Estimates, from a fitted model

# ML-estimated bandgap [electron-volts]; ML-estimated Debye temperature θ_D [kelvin]
Zn₀.₀₃Ba₀.₉₇MgSO, 4.1 326
Ba₂HgSe₃ (barium mercury selenide), 2.0 176
Al₂CaS₃.₈Se₀.₂, 4.5 360
TlYbSb₂Te₆, 0.18 141
In₈As₈Pd, 0.63 225
AgCd₂InSe₄ (silver cadmium indium selenide), 1.1 176
Sr₂SiSe₄, 2.9 214
Cu2Bi2O5, 1.6 269
Cs₈ZrCd₂O₈ (cesium zirconium cadmium oxide), 3.1 169
SrAl₂Te₂S₂, 3.1 239
Sr₃AlInN₄ (strontium aluminum indium nitride), 2.2 378
Ca₂TlOsSe₆ (calcium thallium osmium selenide), 0.9 177
InSb₀.₇₉As₀.₂₁, 0.13 213
La₁₃Eu₃O₂₄ (lanthanum europium oxide), 3.7 350
Ce₂SeO₂, 2.3 313
PbNbCl7, 2.8 164